# Neural-network predictions (not first-principles results)

At the ML-r2SCAN with HSE06 band edges level, O on P's site in Ga8As7P in F-43m (remark: further charges may be stable) shows a (0/−1) acceptor level above the valence band of 1.04 eV.
According to ML-HSE06, Be2ClN in #166 has an estimated energy band gap of 5.24 eV.
At the ML-r2SCAN level, amorphous Co55B17Fe18Hf10 (remark: a learned potential made the glass; the modulus is about 15% above a fully relaxed glass's) shows an elastic modulus of 166 GPa.
At the ML model of a dielectric-dependent hybrid + spin-orbit coupling level, the LaxY1−xScO3 (x = 0.5)/KTaO3 interface (substrate: SrTiO3(001)) (remark: this method failed a lab check) shows a conduction-band offset (KTaO3 minus La0.5Y0.5ScO3) of -2.78 eV.
According to ML-r2SCAN, SnBeAg2S4 in #121 has a heat of formation of -0.51 eV/atom.
At the ML-r2SCAN level, Cu8AlMg14Y2Ca9 in #216 shows a free-carrier plasma frequency of 2.71 eV.
According to ML-PBEsol, the (210) surface of VRu in #221 has an electron work function of 4.34 eV.
According to ML-r2SCAN+rVV10 with HSE06 band edges, a Cr(100) (Im-3m)/Bi2O2Te(103) (I4/mmm) Schottky contact (remark: this method failed a lab check) has a Φ_Bn of -0.45 eV.
According to ML-r2SCAN+rVV10, Pb2K2Te3 in #166 has a heat of formation of -0.80 eV/atom.
At the ML-r2SCAN+rVV10 level, the Ti4O5(100) (I4/m)/LaScO3(001) (Pnma) interface (remark: this method failed a lab check) shows a W_sep of 2.08 J/m².
According to ML-r2SCAN+U, Mn5Rb10Te8O12 in #8 has a m_e* of 6.5 m₀.
At the ML-r2SCAN level, Sr2BiTiO6 in C2/m shows a heat of formation of -2.64 eV/atom.
At the ML-RPBE level, the (010) surface of MoCu in #65 shows a RPBE ΔE_ads(*O) of -0.16 eV.
According to ML-r2SCAN+rVV10, the (01-12) surface of Sn3As2TeI4 in #160 has a surface energy of 0.28 J/m².
At the ML-r2SCAN+rVV10 with HSE06 band edges level, I41/a BaWO4(001) on F-43m BeS(110) shows a valence-band offset (BaWO4 minus BeS) of -2.43 eV.
According to ML-r2SCAN, PtNiCaGe2 in #12 has a free-carrier plasma frequency of 4.27 eV.